ML-r2SCAN gives monoclinic LiSrSiO3(OH) (space group P21, #4) a max. thickness-shear k² of 0.7 %.
ML-r2SCAN gives orthorhombic MgZn3Cd2Sn6As12 (space group P212121, #19) a max. thickness-shear k² of 0.0 %.